formula & method & areal energy density of the interface [J/m^2] \\
\hline
VRh on InP(001) & ML-DFT-r2SCAN & -0.1 \\
Mo₃Si on GaSb(001) & ML-DFT-r2SCAN & 1.5 \\
LaB₆ on InGaAs₂(001) & ML-DFT-r2SCAN & 0.8 \\
Co on GaN(10-10) & ML-DFT-r2SCAN & 2.9 \\
YSn₃ on H-terminated diamond(111) & ML-DFT-r2SCAN & -0.6 \\
HfH₂ on O-terminated diamond(110) & ML-DFT-r2SCAN & -3.7 \\
MoP on ZnTe(001) & ML-DFT-r2SCAN & 1.4 \\
PtPb₄ on InAlAs₂(001) & ML-DFT-r2SCAN & 0.6 \\
ZrGa on AlGaAs₂(110) & ML-DFT-r2SCAN & 0.4 \\
PdBi₂ on Si(110) & ML-DFT-r2SCAN & 0.5 \\
AuPb₂ on AlAs(110) & ML-DFT-r2SCAN & 0.8 \\
CoSn₂ on Ge(110) & ML-DFT-r2SCAN & 0.7 \\